Approximate values from a learned model (not calculations).

With ML-r2SCAN+rVV10 with HSE06 band edges, we obtain for the AlInAs2(100) [zincblende (110)]/AgInTe2(110) interface a valence band offset E_v(AlInAs2) − E_v(AgInTe2) of -0.08 eV. With ML-r2SCAN+rVV10, we obtain for LiCuSrSiO4 in I-4 an estimated E_gap of 1.86 eV. Calculations on BaSO4(100) with a Pd(111) overlayer with ML-r2SCAN+rVV10 with HSE06 band edges yield an n-type Schottky barrier of 3.97 eV. With ML-r2SCAN+rVV10, we obtain for Sc3GeTe2 in C2/m an estimated E_gap of 0.00 eV.